compound & space group & theory & ΔE to next CB (same spin) [eV] \\
\hline
Ba2CaCuAs2F14 & C2/c & ML-r²SCAN & 0.00 \\
Ca3Mn2O7 & I4/mmm & ML-r²SCAN+U & 0.14 \\
Mg2CrTa2O8 & C2/c & ML-r²SCAN+U & 0.03 \\
Ca2 Na3 Pu1 S6 & C2/m, monoclinic & ML-r²SCAN+rVV10 & 0.03 \\
Cs1 Gd1 Ge1 S4 & P2$_1$, monoclinic & ML-r²SCAN & 0.03 \\
RbLiOsF6 & P312 & ML-r²SCAN & 0.00 \\
As1 Cu1 O5 Pu2 & Ima2, orthorhombic & ML-r²SCAN & 0.03 \\
Cs2PbPuS4 & P-421m & ML-r²SCAN & 0.02 \\
Cr1 Hg1 K1 S3 & Cmcm, orthorhombic & ML-r²SCAN & 0.14 \\
Br1 Co1 Mn1 O4 S1 & P-1, triclinic & ML-r²SCAN+U & 0.02 \\
Hg3 Mg8 Os1 S12 & P1, triclinic & ML-r²SCAN & 0.37 \\
Mn5SnCl12 & C2/m & ML-r²SCAN+U+rVV10 & 0.13 \\
Li2TlCoO4 & I-42m & ML-r²SCAN+U & 0.99 \\
As4 Mg1 Mn1 S8 & Fd-3m, cubic & ML-r²SCAN+rVV10 & 0.12 \\
Mn1 O6 Sn1 Zn2 & C2, monoclinic & ML-r²SCAN+U & 0.25 \\
O12 Pu1 Sn2 Te3 & Pmm2, orthorhombic & ML-r²SCAN & 0.05 \\